ML-r²SCAN+rVV10 predicts that an IrTe₂ contact to phosphorene monolayer has an unrelaxed separation energy per unit area of 0.33 J m-2.

ML-r²SCAN+rVV10 predicts that monolayer MoSSe (Se side down) on IrO2(110) has an unrelaxed separation energy per unit area of 0.49 J m-2.

ML-r²SCAN+rVV10 gives an AuIn₂(111) contact to TiS₃ monolayer an unrelaxed separation energy per unit area of 0.55 J m-2.

ML-r²SCAN+rVV10 gives a TaC(100) contact to ZrSe₂ monolayer an unrelaxed separation energy per unit area of 1.03 J m-2.

ML-r²SCAN+rVV10 predicts that a Mo(111) contact to GaS monolayer has an unrelaxed separation energy per unit area of 2.59 J m-2.

ML-r²SCAN+rVV10 gives a NiSi₂(111) contact to MoTe₂ monolayer an unrelaxed separation energy per unit area of 0.44 J m-2.

ML-r²SCAN+rVV10 gives a Fe(110) contact to GeS monolayer an unrelaxed separation energy per unit area of 3.27 J m-2.

ML-r²SCAN+rVV10 predicts that a Bi(011̄2) contact to Bi₂Te₃ monolayer has an unrelaxed separation energy per unit area of 0.35 J m-2.

ML-r²SCAN+rVV10 gives monolayer InSe on Hf(0001) an unrelaxed separation energy per unit area of 4.65 J m-2.

ML-r²SCAN+rVV10 predicts that an Al(110) contact to SnS monolayer has an unrelaxed separation energy per unit area of 0.94 J m-2.

ML-r²SCAN+rVV10 predicts that a PdBi₂ contact to HfS₂ monolayer has an unrelaxed separation energy per unit area of 0.41 J m-2.

ML-r²SCAN+rVV10 gives a Mo(111) contact to WSe₂ monolayer an unrelaxed separation energy per unit area of 1.30 J m-2.

ML-r²SCAN+rVV10 predicts that a RhTe₂ contact to MoSSe monolayer (Se side down) has an unrelaxed separation energy per unit area of 0.32 J m-2.

ML-r²SCAN+rVV10 predicts that a ZrC(100) contact to ZrNCl monolayer has an unrelaxed separation energy per unit area of 0.52 J m-2.

ML-r²SCAN+rVV10 predicts that a HfSiS contact to WSi₂N₄ monolayer has an unrelaxed separation energy per unit area of 0.32 J m-2.

ML-r²SCAN+rVV10 predicts that a ZrSiSe contact to GaS monolayer has an unrelaxed separation energy per unit area of 0.25 J m-2.

ML-r²SCAN+rVV10 predicts that monolayer ZrSe3 on Au(111) has an unrelaxed separation energy per unit area of 0.87 J m-2.

ML-r²SCAN+rVV10 predicts that a TiSe₂ contact to BiOCl monolayer has an unrelaxed separation energy per unit area of 0.22 J m-2.

ML-r²SCAN+rVV10 gives monolayer MoSSe (S side down) on TiTe2 an unrelaxed separation energy per unit area of 0.28 J m-2.

ML-r²SCAN+rVV10 predicts that monolayer GaTe on ZrC(100) has an unrelaxed separation energy per unit area of 0.44 J m-2.

ML-r²SCAN+rVV10 predicts that a CuZn(110) contact to HfS₂ monolayer has an unrelaxed separation energy per unit area of 0.50 J m-2.

ML-r²SCAN+rVV10 predicts that a Rh(111) contact to HfS₂ monolayer has an unrelaxed separation energy per unit area of 1.64 J m-2.

ML-r²SCAN+rVV10 predicts that monolayer GaSe on NbC(100) has an unrelaxed separation energy per unit area of 0.57 J m-2.

ML-r²SCAN+rVV10 gives a HfN(100) contact to MoS₂ monolayer an unrelaxed separation energy per unit area of 1.52 J m-2.